Er4WN4 [P4/nmm], (113) surface; ML-DFT (r2SCAN); surface energy σ 1.60 J m⁻²
Bi(0001)/1L ZrSe2; ML-r2SCAN+rVV10 with HSE06 band edges (remark: this method failed a lab check); n-type Schottky barrier height 0.20 eV
CrIn7Cd8Sb16 [I-42m]; ML-r2SCAN+rVV10; formation enthalpy -0.09 eV/atom
MoPtBaO6 [P312]; ML-DFT (r2SCAN); predicted band gap E_g 1.44 eV
V2Nb4CrGeO20 [P2]; ML-r2SCAN+rVV10; G-modulus 49.0 GPa
SnTiOs2(2 1 1) surface [Fm-3m]; ML-r2SCAN+rVV10; surface energy σ 2.92 J m⁻²
VP contact on α-Ga2O3(0001); ML-r2SCAN with HSE06 band edges (remark: this method failed a lab check); n-type Schottky barrier height 0.81 eV
a-Pb25.2In15.8Al4.1O55; ML-r2SCAN+rVV10 (remark: a learned potential made the glass); formation energy -1.65 eV/atom
IrLi4O5 [P-1]; ML-PBEsol+U; low-frequency dielectric constant 21.6
W5Cr2Li5N13(0 1 1) surface [P2/m]; ML-DFT (r2SCAN); WF 4.21 eV
Bi2O3 [P21/c], (001) surface, from the bulk band edges; ML-hybrid DFT (HSE06); VBM depth below vacuum 5.58 eV
Sn3InCo2Ca2 [Cm]; ML-DFT (r2SCAN); predicted band gap E_g 0.00 eV
CoNi2Cu4 [I4/mmm], (301) surface; ML-DFT (r2SCAN); WF 4.85 eV
amorphous B83Pb9Nb8 oxide; ML-DFT (r2SCAN) (remark: a learned potential made the glass); static relative permittivity 6.09
WLa6O12 [R-3], tungsten-site vacancy (V(W)); ML-hybrid DFT (HSE06) (remark: further charges may be stable); E(+/0) - E_VBM 1.57 eV
YAsO3 [Pnma], As–Y exchange defect, charge: 0; ML-r2SCAN+U; defect formation energy E_form of a closely spaced antisite pair 2.44 eV